Rough figures, taken from calculations and perturbed at random

monoclinic HfO2, In_Hf–Cu_i center by approximate HSE06 => transition level below conduction band (+1/0) 2.7 eV
4H-SiC, As_Si–Cl_C center by approximate HSE06 => transition level below conduction band (+2/+1) 0.53 eV